Surrogate-model predictions for known or invented materials (not first-principles results).

Calculations on Cu14ZnMn (P4/mmm) with ML-DFT (r2SCAN) yield an average interband dielectric loss factor ε″ over the 800–2500 nm band of 30. With ML-DFT (r2SCAN), we obtain for Pr4Sc6Ni5Ge10Rh6 (R-3) an average interband dielectric loss factor ε″ over the 800–2500 nm band of 28. Calculations on Cu2Zn7Ga2 (C2/m) with ML-DFT (r2SCAN) yield an average interband dielectric loss factor ε″ over the 800–2500 nm band of 65. With ML-DFT (r2SCAN), we obtain for AgCu2SiSe4 (I-42m) an average interband dielectric loss factor ε″ over the 800–2500 nm band of 6. Calculations on CsPbSb (R-3m) with ML-DFT (r2SCAN) yield an average interband dielectric loss factor ε″ over the 800–2500 nm band of 6. Calculations on VPd6Pt2 (Fmmm) with ML-DFT (r2SCAN) yield an average interband dielectric loss factor ε″ over the 800–2500 nm band of 73. Calculations on Ca3La3Y2Pt4 (I4mm) with ML-DFT (r2SCAN) yield an average interband dielectric loss factor ε″ over the 800–2500 nm band of 33. With ML-DFT (r2SCAN), we obtain for Pu5Np5Mo3Ir3 (P63mc) an average interband dielectric loss factor ε″ over the 800–2500 nm band of 59. Calculations on Ca5YIn6 (Immm) with ML-DFT (r2SCAN) yield an average interband dielectric loss factor ε″ over the 800–2500 nm band of 23. Calculations on CaSc2Si2 (Cmcm) with ML-DFT (r2SCAN) yield an average interband dielectric loss factor ε″ over the 800–2500 nm band of 20. With ML-DFT (r2SCAN), we obtain for Ir4SnAs3 (Imm2) an average interband dielectric loss factor ε″ over the 800–2500 nm band of 25. With ML-r²SCAN+rVV10, we obtain for Dy4Ga7Sn7Se10 (I41/amd) an average interband dielectric loss factor ε″ over the 800–2500 nm band of 11. Calculations on La7AlZn3Ag7 (Pnma) with ML-DFT (r2SCAN) yield an average interband dielectric loss factor ε″ over the 800–2500 nm band of 47. Calculations on GeSbSe (Immm) with ML-DFT (r2SCAN) yield an average interband dielectric loss factor ε″ over the 800–2500 nm band of 12. With ML-DFT (r2SCAN), we obtain for Rb6PtSn (Amm2) an average interband dielectric loss factor ε″ over the 800–2500 nm band of 14. With ML-DFT (r2SCAN), we obtain for TaTi3Nb4NiMo3Ir (R-3m) an average interband dielectric loss factor ε″ over the 800–2500 nm band of 63. With ML-DFT (r2SCAN), we obtain for SrTaN2 (R-3m) an average interband dielectric loss factor ε″ over the 800–2500 nm band of 4. With ML-DFT (r2SCAN), we obtain for HfZr2PtIr2Ga3 (Amm2) an average interband dielectric loss factor ε″ over the 800–2500 nm band of 22. Calculations on Y5Cu4S10 (I4/mcm) with ML-DFT (r2SCAN) yield an average interband dielectric loss factor ε″ over the 800–2500 nm band of 2. Calculations on V6CrRh (Cmmm) with ML-DFT (r2SCAN) yield an average interband dielectric loss factor ε″ over the 800–2500 nm band of 58. Calculations on Ga3ZnN (P63/mcm) with ML-DFT (r2SCAN) yield an average interband dielectric loss factor ε″ over the 800–2500 nm band of 46. Calculations on Ti5ZnSb3 (P63/mcm) with ML-DFT (r2SCAN) yield an average interband dielectric loss factor ε″ over the 800–2500 nm band of 43. Calculations on Nb2Pt9Ga (P4/mmm) with ML-DFT (r2SCAN) yield an average interband dielectric loss factor ε″ over the 800–2500 nm band of 34. Calculations on Fe4SnC2S (P-6m2) with ML-DFT (r2SCAN) yield an average interband dielectric loss factor ε″ over the 800–2500 nm band of 36. With ML-DFT (r2SCAN), we obtain for Ba5ZrCu4 (P4/mmm) an average interband dielectric loss factor ε″ over the 800–2500 nm band of 24. With ML-r²SCAN+rVV10, we obtain for Ag2CuPbSe3S (Cm) an average interband dielectric loss factor ε″ over the 800–2500 nm band of 9. With ML-DFT (r2SCAN), we obtain for Au4InAs (C2/m) an average interband dielectric loss factor ε″ over the 800–2500 nm band of 55. Calculations on Ti7CuS5 (Cmcm) with ML-DFT (r2SCAN) yield an average interband dielectric loss factor ε″ over the 800–2500 nm band of 45. With ML-DFT (r2SCAN), we obtain for Sm2Rh3AuAs4 (P-4m2) an average interband dielectric loss factor ε″ over the 800–2500 nm band of 30. Calculations on W8B11 (Imm2) with ML-DFT (r2SCAN) yield an average interband dielectric loss factor ε″ over the 800–2500 nm band of 53. With ML-DFT (r2SCAN), we obtain for MnGa2Al (P-1) an average interband dielectric loss factor ε″ over the 800–2500 nm band of 42. Calculations on TmScMo2N4 (Pnma) with ML-DFT (r2SCAN) yield an average interband dielectric loss factor ε″ over the 800–2500 nm band of 13.